According to ML-r2SCAN and r2SCAN+rVV10, Ca2Ge2As3P in C2 has a static dielectric constant of 17.3.